| Formula | Space group | Theory | Static dielectric constant κ |
|---|---|---|---|
| Fr4RuO5 | I4 | ML-r2SCAN, with HSE06's ε∞ | 12.0 |
| Cu2Bi2O5 | Pna21 | ML-r2SCAN and HSE06 | 17.8 |
| YTa4Cu3O13 | P1 | ML-r2SCAN meta-GGA | 48.0 |
| BiSe2 (bismuth diselenide) | C2/c | ML-r2SCAN meta-GGA | 50.8 |
| AsSb3Se6 | P21/m | ML-r2SCAN and r2SCAN+rVV10 | 55.9 |
| Cd5OS4 | Cmc21 | ML-r2SCAN+rVV10 | 9.6 |
| CaCuPtO4 | C2/c | ML-r2SCAN and r2SCAN+rVV10 | 10.2 |
| C26H26S2 | P-1 | ML-HSE06 hybrid DFT | 3.80 |
| Au2SiS3 | P21/c | ML-r2SCAN and r2SCAN+rVV10 | 7.0 |
| SiTe2O6 | P42/mnm | ML-r2SCAN+U and HSE06 | 19.0 |
| SrWF6 | R32 | ML-r2SCAN+U and HSE06 | 5.69 |
| Zn2SnSe4 | I-42m | ML-r2SCAN and r2SCAN+rVV10 | 10.0 |
| Ba3Ga2Sb4 | C2/c | ML-r2SCANh | 19.1 |
| PoPb(BO3)2 | R-3 | ML-r2SCANh | 28.2 |
| Lu2Mo3O12 (lutetium molybdate) | Ia-3d | ML-r2SCAN0 | 7.2 |
| Na3Li(CN2)2 | R-3 | ML-r2SCAN meta-GGA | 6.18 |
| KNaRhF6 | P312 | ML-r2SCAN meta-GGA | 4.86 |
| BaMg5P4 | P21 | ML-r2SCAN meta-GGA | 17.3 |
| ZnAg2GePb2Se6 | I-4 | ML-r2SCANh | 25.9 |
| Ba3Ho4O9 | R3 | ML-r2SCAN0 | 23.5 |
| Y2Hf3Mn3Te3O25 | P-1 | ML-r2SCAN and r2SCAN+rVV10 | 14.9 |
| Ti2Al4O9 | P-3c1 | ML-r2SCAN+U, with HSE06's ε∞ | 14.0 |
| Ca2Sc2O5 | F-43m | ML-r2SCAN meta-GGA | 11.8 |
| CuGa2AsS2 | Fdd2 | ML-r2SCAN and r2SCAN+rVV10 | 11.9 |
| FeAuO4 | I41md | ML-r2SCAN, with HSE06's ε∞ | 19.9 |
| VO2F | Ima2 | ML-r2SCAN meta-GGA | 27.5 |
| La3Pt3Sb4 | I-43d | ML-r2SCAN meta-GGA | 32.4 |
| Sr2ScGaSe5 | Cmc21 | ML-r2SCAN and r2SCAN+rVV10 | 13.9 |
| SrHfN2 | R-3m | ML-r2SCANh | 99 |
| MnOsF6 | R-3 | ML-r2SCAN+U, with HSE06's ε∞ | 5.66 |
| CaAcCuTe2Se | Cmcm | ML-r2SCAN and r2SCAN+rVV10 | 15.8 |
| RbPO2N2H4 | P43212 | ML-r2SCAN meta-GGA | 5.36 |